Estimated by a model fitted to DFT

PmPo(100)/c-BN(110) junction by ML-estimated r2SCAN+rVV10 (remark: this method failed a lab check: work of separation) → work of separation 0.74 J/m²